ML-r2SCAN+rVV10 with HSE06 band edges predicts that a TiN(100) (Fm-3m)/GeAsSe(001) (Pnna) Schottky contact (remark: this method failed a lab check) has an n-type Schottky barrier of 0.6 eV. ML-r2SCAN+rVV10 with HSE06 band edges gives a Pd(111) (Fm-3m)/BiOBr(001) (P4/nmm) Schottky contact (remark: this method failed a lab check) an n-type Schottky barrier of -0.3 eV. ML-r2SCAN+rVV10 with HSE06 band edges predicts that Fm-3m TaC(100) on P-3c1 Mg4Nb2O9(0001) (remark: this method failed a lab check) has an n-type Schottky barrier of 1.4 eV. ML-r2SCAN+rVV10 with HSE06 band edges predicts that P4/mbm Mo3B2(110) on I-42d SiO2(110) (remark: this method failed a lab check) has an n-type Schottky barrier of 3.2 eV. ML-r2SCAN+rVV10 with HSE06 band edges predicts that a ZrSi(001) (Cmcm)/Cu2ZnGeS4(001) (I-42m) Schottky contact (remark: this method failed a lab check) has an n-type Schottky barrier of 0.7 eV. ML-r2SCAN+rVV10 with HSE06 band edges predicts that Pm-3m TiIr3(111) on P42/mnm MgF2(101) (remark: this method failed a lab check) has an n-type Schottky barrier of 3.6 eV. ML-r2SCAN+rVV10 with HSE06 band edges gives a Ta5Si3(101) (I4/mcm)/CdP2(100) (Pna2_1) Schottky contact (remark: this method failed a lab check) an n-type Schottky barrier of 1.0 eV. ML-r2SCAN+rVV10 with HSE06 band edges predicts that a TmTl(100) (Pm-3m)/Ba2OTe(001) (P4/nmm) Schottky contact (remark: this method failed a lab check; 4f levels left out) has an n-type Schottky barrier of -0.1 eV. ML-r2SCAN+rVV10 with HSE06 band edges predicts that an YSe(100) (Fm-3m)/MgTe2O5(010) (Pbcn) Schottky contact (remark: this method failed a lab check) has an n-type Schottky barrier of 1.1 eV. ML-r2SCAN+rVV10 with HSE06 band edges predicts that an Au(100) (Fm-3m)/InP(110) (F-43m) Schottky contact (remark: this method failed a lab check) has an n-type Schottky barrier of 0.5 eV. ML-r2SCAN+rVV10 with HSE06 band edges predicts that a Ca(100) (Fm-3m)/SnF3(100) (Fm-3m) Schottky contact (remark: this method failed a lab check) has an n-type Schottky barrier of 0.4 eV. ML-r2SCAN+rVV10 with HSE06 band edges predicts that a Cu(100) (Fm-3m)/MgI2(0001) (P-3m1) Schottky contact (remark: this method failed a lab check) has an n-type Schottky barrier of 1.0 eV. ML-r2SCAN+rVV10 with HSE06 band edges predicts that a NbAs(001) (I4_1md)/TaON(111) (P2_1/c) Schottky contact (remark: this method failed a lab check) has an n-type Schottky barrier of 0.5 eV. ML-r2SCAN+rVV10 with HSE06 band edges predicts that P6/mmm YSi2(11-20) on C2/c LiTa3O8(010) (remark: this method failed a lab check) has an n-type Schottky barrier of 0.4 eV. ML-r2SCAN+rVV10 with HSE06 band edges predicts that a SiTe2(0001) (P-3m1)/Ba3SiO5(112) (I4/mcm) Schottky contact (remark: this method failed a lab check) has an n-type Schottky barrier of 4.5 eV. ML-r2SCAN+rVV10 with HSE06 band edges gives a TiSi(210) (Pnma)/CuGaS2(110) (I-42d) Schottky contact, coincidence cell 2 (remark: this method failed a lab check) an n-type Schottky barrier of 1.0 eV. ML-r2SCAN+rVV10 with HSE06 band edges gives a ZrN(100) (Fm-3m)/YTaO4(001) (P2/c) Schottky contact (remark: this method failed a lab check) an n-type Schottky barrier of 0.8 eV. ML-r2SCAN+rVV10 with HSE06 band edges gives Pm-3m LaZn(110) on R-3m RbLaO2(10-11) (remark: this method failed a lab check) an n-type Schottky barrier of 0.6 eV. ML-r2SCAN+rVV10 with HSE06 band edges predicts that Pm-3m NdHg(100) on F-43m InP(110) (remark: this method failed a lab check; 4f levels left out) has an n-type Schottky barrier of 0.3 eV. ML-r2SCAN+rVV10 with HSE06 band edges predicts that a Cr2AlC(0001) (P6_3/mmc)/AlN(11-20) (P6_3mc) Schottky contact, coincidence cell 3 (remark: this method failed a lab check) has an n-type Schottky barrier of 2.6 eV. ML-r2SCAN+rVV10 with HSE06 band edges gives an Al(111) (Fm-3m)/InGaO3(0001) (P6_3/mmc) Schottky contact (remark: this method failed a lab check) an n-type Schottky barrier of -0.4 eV. ML-r2SCAN+rVV10 with HSE06 band edges predicts that a TiSi2(021) (Cmcm)/Ga(10-11) (R-3m) Schottky contact (remark: this method failed a lab check) has an n-type Schottky barrier of 0.6 eV. ML-r2SCAN+rVV10 with HSE06 band edges gives a TiSi(001) (Pnma)/SnO2(101) (P4_2/mnm) Schottky contact, coincidence cell 2 (remark: this method failed a lab check) an n-type Schottky barrier of -0.3 eV. ML-r2SCAN+rVV10 with HSE06 band edges gives a NbN(100) (Fm-3m)/Nb2O5(100) (C2/c) Schottky contact (remark: this method failed a lab check) an n-type Schottky barrier of 0.3 eV. ML-r2SCAN+rVV10 with HSE06 band edges gives C2/m Nb2Se(100) on P-4m2 Si3Ge(210) [diamond structure (310)] (remark: this method failed a lab check) an n-type Schottky barrier of 0.5 eV. ML-r2SCAN+rVV10 with HSE06 band edges predicts that an YPd3(111) (Pm-3m)/Bi2SiO5(100) (Cmc2_1) Schottky contact (remark: this method failed a lab check) has an n-type Schottky barrier of 1.1 eV. ML-r2SCAN+rVV10 with HSE06 band edges gives a Ti2AlC(0001) (P6_3/mmc)/AgLaOS(001) (P4/nmm) Schottky contact, coincidence cell 4 (remark: this method failed a lab check) an n-type Schottky barrier of 0.6 eV. ML-r2SCAN+rVV10 with HSE06 band edges predicts that an Os(10-10) (P6_3/mmc)/Cu2O(110) (Pn-3m) Schottky contact (remark: this method failed a lab check) has an n-type Schottky barrier of 1.0 eV. ML-r2SCAN+rVV10 with HSE06 band edges predicts that a MoSi2(001) (I4/mmm)/Ba3Nb2O8(01-12) (R-3m) Schottky contact (remark: this method failed a lab check) has an n-type Schottky barrier of 1.9 eV. ML-r2SCAN+rVV10 with HSE06 band edges predicts that a W5Si3(110) (I4/mcm)/Te2O5(001) (P2_1) Schottky contact (remark: this method failed a lab check) has an n-type Schottky barrier of 0.7 eV. ML-r2SCAN+rVV10 with HSE06 band edges gives a MoP(10-10) (P-6m2)/BeTe(110) (F-43m) Schottky contact (remark: this method failed a lab check) an n-type Schottky barrier of 1.4 eV. ML-r2SCAN+rVV10 with HSE06 band edges predicts that Pm-3m PrCd(110) on Imma MgB7(011) (remark: this method failed a lab check; 4f levels left out) has an n-type Schottky barrier of 1.0 eV.